Estimated by a model fitted to DFT

Within surrogate HSE06, Al migration by the interstitial mechanism in SrTiO3 (I4/mcm) (tetragonal, charge +1) is found to have a migration barrier of 1.26 eV.
Antimony interstitial migration in zinc-blende ZnSe (F4̄3m, No. 216) (q=+3) was studied in estimated r2SCAN, where its migration barrier equals 1.12 eV.
Within estimated HSE06, tantalum interstitial migration in wurtzite GaN (P6₃mc, No. 186) (q=+5) is found to have a migration barrier of 1.87 eV.
Within surrogate r2SCAN, arsenic interstitial migration in rutile GeO₂ (P4₂/mnm, No. 136) (q=+5) is found to have a migration barrier of 1.18 eV.
Chromium interstitial migration in zinc-blende ZnTe (F4̄3m, No. 216) (q=0) was studied in surrogate r2SCAN, where its migration barrier equals 0.59 eV.
Within surrogate HSE06, vanadium interstitial migration in zinc-blende BAs (F4̄3m, No. 216) (q=+2) is found to have a migration barrier of 2.85 eV.
Within ML-predicted r2SCAN, vanadium interstitial migration in bixbyite Y₂O₃ (Ia3̄, No. 206) (q=+5) is found to have a migration barrier of 2.06 eV.
Within estimated r2SCAN, chromium interstitial migration in hexagonal BN (P6₃/mmc, No. 194) (q=0) is found to have a migration barrier of 0.18 eV.
Vacancy-mediated manganese diffusion on the silicon sublattice in 4H-SiC (P6₃mc, No. 186) (q=+1) was studied in ML-HSE06, where its migration barrier equals 6 eV.
Vacancy-mediated iodine diffusion on the oxygen sublattice in zircon-type ZrSiO₄ (I4₁/amd, No. 141) (q=+3) was studied in ML-estimated r2SCAN, where its migration barrier equals 3.11 eV.
Titanium interstitial migration in zinc-blende ZnS (F4̄3m, No. 216) (q=+2) was studied in ML-predicted r2SCAN, where its migration barrier equals 1.24 eV.
Within ML-predicted r2SCAN, fluorine interstitial migration in fcc Au (Fm3̄m, No. 225) is found to have a migration barrier of 0.35 eV.
Within ML-estimated HSE06, vacancy-mediated strontium diffusion on the magnesium sublattice in rock-salt MgO (Fm3̄m, No. 225) (q=-2) is found to have a migration barrier of 2.43 eV.
Scandium interstitial migration in monoclinic HfO₂ (P2₁/c, No. 14) (q=+1) was studied in ML-predicted r2SCAN, where its migration barrier equals 2.4 eV.
Manganese interstitial migration in ordered ferroelectric Hf₀.₅Zr₀.₅O₂ (Pc, No. 7) (q=+3) was studied in ML-estimated r2SCAN, where its migration barrier equals 2.43 eV.
Germanium interstitial migration in β-Si₃N₄ (P6₃/m, No. 176) (q=-2) was studied in ML-HSE06, where its migration barrier equals 0.42 eV.
Vacancy-mediated copper diffusion on the nitrogen sublattice in rock-salt TiN (Fm3̄m, No. 225) was studied in ML-r2SCAN, where its migration barrier equals 3.45 eV.
Te migration by the vacancy mechanism in Ge (Fd-3m) (diamond-cubic, on Ge's site, paired with a vacancy of Ge, charge 0) was studied in estimated r2SCAN, where its migration barrier equals 1.19 eV.
Within estimated r2SCAN, Fe migration by the vacancy mechanism in TaN (P-6m2) (WC-type, on N's site, paired with a vacancy of N) is found to have a migration barrier of 4.73 eV.
Within estimated r2SCAN, vacancy-mediated tungsten diffusion on the aluminum sublattice in corundum Al₂O₃ (R3̄c, No. 167) (q=0) is found to have a migration barrier of 2.93 eV.
Co migration by the interstitial mechanism in AlN (P63mc) (wurtzite, charge +3) was studied in estimated HSE06, where its migration barrier equals 2.85 eV.
Within ML-predicted HSE06, antimony interstitial migration in tetragonal ZrO₂ (P4₂/nmc, No. 137) (q=-1) is found to have a migration barrier of 0.91 eV.
Within ML-HSE06, H migration by the interstitial mechanism in ZnO (P63mc) (wurtzite, charge -1) is found to have a migration barrier of 1.02 eV.
Within ML-estimated r2SCAN, O migration by the vacancy mechanism in C (Fd-3m) (diamond-cubic, on C's site, paired with a vacancy of C, charge -2) is found to have a migration barrier of 5.65 eV.